{"compound": "ordered GeTe0.5Se0.5", "space_group": "R3m, no. 160", "system": "Tb on the Ge site", "method": "ML-DD-RSH-CAM", "remark": "further charges may be stable; 4f levels left out", "transition level above valence band (0/-1) [eV]": 0.21}
{"compound": "CoLa on amorphous ZrO2", "method": "ML-r²SCAN", "remark": "a learned potential made the glass; this method failed a lab check", "effective work function [eV]": 3.55}
{"compound": "C14H12BBrN2O2", "space_group": "C2/m, no. 12", "method": "ML-r2SCAN+rVV10", "hole mass [m_e]": 6.8}
{"compound": "NbNi3/InP(100) contact", "method": "ML-r2SCAN with HSE06 band edges", "remark": "this method failed a lab check", "electron barrier [eV]": 0.39}
{"compound": "Sc3Pd4P4", "space_group": "Immm, no. 71", "method": "ML-r²SCAN", "estimated band gap [eV]": 0.00}
{"compound": "Fm-3m Ag(111) on Fm-3m Cs2GeF6(111)", "method": "ML-r2SCAN+rVV10", "remark": "this method failed a lab check", "work of separation [J/m²]": 0.24}
{"compound": "Nb2MnIrO8", "space_group": "Cmmm", "method": "ML-r2SCAN+U", "estimated band gap [eV]": 0.00}
{"compound": "Ca4Lu3CoI15Cl5", "space_group": "C2/c, no. 15", "method": "ML-r2SCAN+U", "bulk modulus [GPa]": 11.6}